Compound & Space group & Theory & Plasma energy [eV] \\
\hline
Sc2MgRh & P4/mmm & ML-r2SCAN & 4.06 \\